# Neural-network predictions for real and hypothetical materials

compound	space group	system	method	remark	result
tetragonal TiPd$_{2}$Cu	No. 139	(112)-oriented surface	ML-DFT (r2SCAN)	-	surface energy per unit area 1.83 J/m^2
monoclinic Nb$_{6}$PdS$_{2}$	No. 12	-	ML-DFT (r2SCAN)	-	estimated bandgap energy 0.00 eV
Li2Ti4C5	P2	-	ML-r²SCAN, quasi-harmonic to first order	-	average linear CTE at 300 K (r2SCAN) 8.4 ppm/K
junction between In$_{0.375}$Ga$_{0.625}$As$_{0.5625}$Sb$_{0.4375}$ and In$_{x}$Ga$_{1-x}$Sb (x = 0.0625) grown on In$_{0.875}$Al$_{0.125}$As(001)	-	-	ML-HSE06 + spin-orbit coupling	this method failed a lab check	conduction band offset ΔE$_{c}$ (positive if lower in In$_{0.375}$Ga$_{0.625}$As$_{0.5625}$Sb$_{0.4375}$) 0.54 eV
amorphous Sb79Ta21 oxide	-	-	an ML model of a learned potential	-	ρ 4.95 g/cm^3
MoN/InGaAs$_{2}$ (001) stack	-	-	ML-r²SCAN with HSE06 band edges	this method failed a lab check	Schottky barrier Φ$_{n}$ -0.06 eV
Nb (110) coating on W$_{2}$C (111) (ζ-Fe2N type)	-	-	ML-r²SCAN+rVV10	this method failed a lab check	ideal work of separation 4.40 J/m^2
monoclinic HgCaBr$_{3}$	No. 12	-	ML-r²SCAN+rVV10	-	average electron effective mass 0.95 m_e